At the ML-DFT-r2SCAN level, CaPd3Ga2 (P6/mmm) shows a shear modulus of 58 GPa.